Machine-learning estimates for known or invented materials

* CoZn2 (space group C2/m): ML-r2SCAN lowest plasma frequency ω_p 3.31 eV
* TbY₁₂TeP₃O₉ (space group P-6m2): ML-r2SCAN lowest plasma frequency ω_p 0.95 eV
* AgNb₂Te₄Se₂ (space group P3m1): ML-r²SCAN+rVV10 lowest plasma frequency ω_p 0.87 eV
* PtAg₅ (space group P-3m1): ML-r2SCAN lowest plasma frequency ω_p 6.56 eV
* WAl₃ (space group I4/mmm): ML-r2SCAN lowest plasma frequency ω_p 2.18 eV
* CuSb₂ (space group C2/m): ML-r²SCAN+rVV10 lowest plasma frequency ω_p 4.95 eV
* Hf₂Ta₄C₃P₃ (space group C2/c): ML-r2SCAN lowest plasma frequency ω_p 3.24 eV
* NiAgO2 (space group Cmmm): ML-r2SCAN lowest plasma frequency ω_p 2.49 eV
* MnAg₃ (space group Imm2): ML-r2SCAN lowest plasma frequency ω_p 5.29 eV
* Sc₂RhIrIn₄ (space group Amm2): ML-r2SCAN lowest plasma frequency ω_p 3.65 eV
* La₆FeAs₂ (space group P-62m): ML-r²SCAN+rVV10 lowest plasma frequency ω_p 1.66 eV
* Ba₂IrCl₃Sn₄ (space group P-4m2): ML-r2SCAN lowest plasma frequency ω_p 0.67 eV